amorphous Ta–Ga–Sb–Te (25 at.% Ta, 24 at.% Ga, 4 at.% Sb and 47 at.% Te) by ML-r²SCAN+rVV10 (remark: a learned potential made the glass) -> ΔE_form -0.22 eV atom⁻¹